Estimates, from a fitted model

Columns: ML-estimated bulk modulus [GPa]; ML-estimated coefficient of thermal conductivity [W/(m K)]
Zn0.67C0.27Ga0.73 = 85 10
copper silver iodide (Cu0.38Ag0.62I) = 27.7 0.34
tetragonal sodium silver ytterbium selenide (Na0.249Ag0.581Yb1.72Se2) (I4/mmm) = 56 1.0
lithium scandium tetrafluoride (LiScF4) = 75 5.3
Sc2SeF4 = 74 3.4
FH4NO6V4 = 106 4.1
La(NO3)3 = 32.6 1.8
Mn2Mg2SiO8 = 147 3.6
Tb3Ga6Fe2Pd5 = 117 12
B13Rh2 = 223 28
barium metatantalate (BaTa2O6) = 133 2.5
titanium vanadium oxide (TiV2O7) = 58 3.9
YCoSi = 97 7.6
monoclinic cesium sodium osmium oxide (Cs4.94Na0.06OsO6) (C2/m) = 27.4 0.8
Cs2CaC2O6 = 41.3 1.4
thallium ruthenium oxide (TlRuO3) = 117 2.9